Hf3NiIr2Ga2Zn in P6_3/mmc
functional: ML-DFT (r2SCAN)
remark: probably metallic, and in good metals electrons carry most of the heat
lower limit of lattice thermal conductivity: 0.776 W/m-K

TiAuB2 in Amm2
functional: ML-DFT (r2SCAN)
remark: probably metallic, and in good metals electrons carry most of the heat
lower limit of lattice thermal conductivity: 1.42 W/m-K

Cr6B in P42/nmc
functional: ML-DFT (r2SCAN)
remark: probably metallic, and in good metals electrons carry most of the heat
lower limit of lattice thermal conductivity: 1.67 W/m-K

BaMgSiO4 in F-43m
functional: ML-r2SCAN+U
lower limit of lattice thermal conductivity: 1.02 W/m-K

SrAl2Rh3 in P6/mmm
functional: ML-DFT (r2SCAN)
remark: probably metallic, and in good metals electrons carry most of the heat
lower limit of lattice thermal conductivity: 0.98 W/m-K

ScBe3Cu8Pt6Rh in P4/mmm
functional: ML-DFT (r2SCAN)
remark: probably metallic, and in good metals electrons carry most of the heat
lower limit of lattice thermal conductivity: 0.95 W/m-K

SrCaGePd2W in P-3m1
functional: ML-DFT (r2SCAN)
remark: probably metallic, and in good metals electrons carry most of the heat
lower limit of lattice thermal conductivity: 0.539 W/m-K

Fe3Rh4Cu in R-3m
functional: ML-DFT (r2SCAN)
remark: probably metallic, and in good metals electrons carry most of the heat
lower limit of lattice thermal conductivity: 1.18 W/m-K